In2Ag4CaBa (No. 166)
functional: ML-HSE06
predicted bandgap: 0.0 eV

MnBiAuS2Cl2 (Pmn21)
functional: ML-r2SCAN
remark: without LO-TO splitting
highest phonon wavenumber at q = 0 (without LO–TO splitting): 337 cm⁻¹

titanium dioxide (No. 136), vacancy-mediated O self-diffusion, path: the easiest
functional: ML-r2SCAN on a learned potential's paths
activation energy for migration: 1.1 eV

Sn5Sc3KTe8Se (No. 164)
functional: ML-r2SCAN+rVV10
formation energy per atom: -0.9 eV/atom

AlB2P2N (No. 156)
functional: ML-r2SCAN
mh: 0.5 m_0

InGaAg2O4 (No. 164), absolute temperature 300 K
functional: ML-r2SCAN
isotopically pure κph: 13 W/m·K

Ga2Si (No. 62)
functional: ML-r2SCAN
bulk resistivity at room temperature: 16 μΩ-cm

Ga3S4 (No. 9)
functional: ML-r2SCAN and r2SCAN+rVV10
static relative permittivity: 10

amorphous Ta63Al21Y16 oxide
functional: ML-r2SCAN+rVV10
remark: a learned potential made the glass
Young modulus: 101 GPa

Ca3Sr2O5 (No. 65)
functional: ML-r2SCAN
average linear thermal expansivity at room temperature: 13 10⁻⁶/K

Cs3GaO3 (P21/c)
functional: ML-r2SCAN
direction-averaged phonon thermal conductivity of the isotopically pure crystal at room temperature from the Boltzmann transport equation with r2SCAN: 0.6 W/m·K

Ta2Hf2C3 (No. 12), (31-1) face
functional: ML-RPBE
hydrogen adsorption energy calculated with the RPBE functional: -0.8 eV

Cu7Al5 (No. 65), (061) face
functional: ML-r2SCAN
work function: 4.6 eV

tetragonal CoPt(100)/hexagonal TiB2(10-12) stack
functional: ML-r2SCAN+rVV10
remark: this method failed a lab check
work of separation W_sep: 4.9 J/m²

a-Ta0.6Zr0.22Al0.18O2.21
functional: ML-r2SCAN
remark: a learned potential made the glass
static dielectric constant: 17

a-Sn0.57Al0.38Zn0.05O1.76
functional: ML-r2SCAN
remark: a learned potential made the glass
static dielectric constant: 13

Ti4BaO6 (No. 11)
functional: ML-r2SCAN
G: 86 GPa

Mo2Ti6N9 (No. 44)
functional: ML-r2SCAN
formation energy per atom: -1.5 eV/atom

a-Ge35S27Te38
functional: ML-r2SCAN+rVV10
remark: a learned potential made the glass
energy of formation ΔEf: -0.1 eV/atom

ZnMnAl4Se8 (P21/c)
functional: ML-r2SCAN+rVV10
me*: 0.6 m_0

InTa4Mg9LiO21 (No. 4), O_i, optimal growth conditions for forming the defect
functional: ML-r2SCAN with HSE06 band edges
remark: further charges may be stable
formation energy with the Fermi level at midgap: 2.4 eV

a-Si0.82B0.18OxNy (N/(N+O) = 0.85)
functional: ML-r2SCAN
remark: a learned potential made the glass
static dielectric constant: 8

In23Mg7TeAs7Se33 (No. 160), As_Se, optimal growth conditions for forming the defect
functional: ML-r2SCAN+rVV10 with HSE06 band edges
remark: further charges may be stable
formation energy with the Fermi level at midgap: 0.5 eV

HoKO2 (No. 166), (0001) face
functional: ML-r2SCAN+rVV10
surface energy per unit area: 0.9 J/m²